Estimated by a model fitted to DFT

zircon-type HfSiO4, single Mg atom replacing Hf immediately neighbouring a single Sc atom replacing Hf
functional: ML-HSE06
remark: shallow levels aren't counted
transition level above valence band (0/-1): 0.82 eV